Machine-learning estimates, not calculations

When a complex of Ga incorporated on the Mo sublattice and N incorporated on the S sublattice in molybdenite (molybdenum disulfide) (space group P6<sub>3</sub>/mmc) is calculated with ML-HSE06 hybrid DFT, the binding energy (positive if they attract) (Ga_Mo(-2) + N_S(-1) → Ga_Mo–N_S(-3)) is -0.69 eV.

When a complex of K incorporated on the Ga sublattice and Mo incorporated on the Ga sublattice in gallium arsenide (GaAs) is calculated with ML-predicted HSE06 hybrid DFT, the binding energy (positive if they attract) (K_Ga(0) + Mo_Ga(+1) → K_Ga–Mo_Ga(+1)) is 0.61 eV.

When Mo on Hf's site next to interstitial Co in monoclinic HfO2 (space group P21/c) is calculated with ML-HSE06 hybrid DFT, the binding energy (positive if they attract) (Mo_Hf(-1) + Co_i(0) → Mo_Hf–Co_i(-1)) is 0.66 eV.

We ran estimated HSE06 hybrid DFT on a complex of a substitutional Hf impurity and interstitial Si in silicon (Si) and found that its binding energy (positive if they attract) (Hf_Si(0) + Si_i(0) → Hf_Si–Si_i(0)) is 0.6 eV.

When a complex of Ca incorporated on the Al sublattice and a Cr interstitial in aluminum arsenide (AlAs) is calculated with surrogate HSE06 hybrid DFT, the binding energy (positive if they attract) (Ca_Al(-1) + Cr_i(0) → Ca_Al–Cr_i(-1)) is 0.25 eV.

We ran estimated HSE06 hybrid DFT on La on Si's site next to a vacancy of N in Si2N2O (space group Cmc21) and found that its binding energy (positive if they attract) (between neutral defects) is 4.8 eV.

When a complex of Si incorporated on the Te sublattice and a H interstitial in zinc telluride (ZnTe) is calculated with ML-HSE06 hybrid DFT, the binding energy (positive if they attract) (between neutral defects) is 2.59 eV.

We ran surrogate HSE06 hybrid DFT on Sc on Si's site next to Te on C's site in 4H-SiC (space group P63mc) and found that its binding energy (positive if they attract) (between neutral defects) is 2.88 eV.

When a complex of Mg incorporated on the Hf sublattice and N incorporated on the O sublattice in hafnium silicate (HfSiO<sub>4</sub>) (space group I4<sub>1</sub>/amd) is calculated with ML-predicted HSE06 hybrid DFT (remark: shallow levels aren't counted), the transition level above valence band (+1/0) is 1.78 eV.

We ran ML-estimated HSE06 hybrid DFT on a complex of Re incorporated on the Zr sublattice and a N interstitial in HZO (HfZrO<sub>4</sub>) (space group Pc) (ordered alloy phase) (remark: shallow levels aren't counted) and found that its transition level above valence band (+1/0) is 3.19 eV.

We ran ML-predicted HSE06 hybrid DFT on a complex of Be incorporated on the Si sublattice and a Cr interstitial in low quartz (silica) and found that its binding energy (positive if they attract) (Be_Si(-1) + Cr_i(+2) → Be_Si–Cr_i(+1)) is 4.54 eV.

When a complex of Cd incorporated on the In sublattice and a Ni interstitial in indium phosphide (InP) is calculated with estimated HSE06 hybrid DFT, the binding energy (positive if they attract) (Cd_In(-1) + Ni_i(0) → Cd_In–Ni_i(-1)) is 0.19 eV.

We ran ML-predicted r2SCAN meta-GGA on migration of the Bi<sub>Zr</sub>–V<sub>Zr</sub> pair in rocksalt zirconium nitride (space group Fm-3m) and found that its migration barrier is 3.99 eV.

When a complex of In incorporated on the Ga sublattice and Mo incorporated on the Ga sublattice in gallium nitride (GaN) is calculated with ML-estimated HSE06 hybrid DFT, the binding energy (positive if they attract) (In_Ga(0) + Mo_Ga(0) → In_Ga–Mo_Ga(0)) is 0.05 eV.

When Ca hopping between interstitial positions in zincblende boron nitride (space group F-43m) (q = +2) is calculated with estimated HSE06 hybrid DFT, the migration barrier is 2.17 eV.

When a complex of Fe incorporated on the Al sublattice and Te incorporated on the O sublattice in corundum (alumina) is calculated with estimated HSE06 hybrid DFT, the binding energy (positive if they attract) (between neutral defects) is 0.9 eV.

We ran ML-r2SCAN meta-GGA on Cu migration by the interstitial mechanism in BeO (space group P63mc) (wurtzite, charge -1) and found that its migration barrier is 0.69 eV.

We ran ML-HSE06 hybrid DFT on a complex of Sr incorporated on the Zn sublattice and a C interstitial in sphalerite (zinc sulfide) (remark: shallow levels aren't counted) and found that its transition level above valence band (+1/0) is 1.17 eV.

We ran estimated HSE06 hybrid DFT on Be on W's site next to a vacancy of W in 2H-WS2 (space group P63/mmc) and found that its binding energy (positive if they attract) (between neutral defects) is 1.6 eV.

When a complex of Lu incorporated on the Si sublattice and a Mn interstitial in zircon-type ZrSiO<sub>4</sub> is calculated with ML-predicted HSE06 hybrid DFT, the binding energy (positive if they attract) (between neutral defects) is 4.2 eV.

We ran ML-r2SCAN meta-GGA on S migration by the interstitial mechanism in SnO2 (space group P42/mnm) (rutile, charge -2) and found that its migration barrier is 0.53 eV.

We ran ML-predicted HSE06 hybrid DFT on a complex of La incorporated on the In sublattice and Ti incorporated on the In sublattice in bixbyite indium oxide (space group Ia-3) (remark: shallow levels aren't counted) and found that its transition level above valence band (+2/+1) is 0.18 eV.

We ran surrogate r2SCAN meta-GGA on Lu hopping between interstitial positions in β-gallium oxide (space group C2/m) (q = +3) and found that its migration barrier is 1.35 eV.

When I hopping between interstitial positions in bixbyite scandium oxide (space group Ia-3) (q = -1) is calculated with ML-r2SCAN meta-GGA, the migration barrier is 1.71 eV.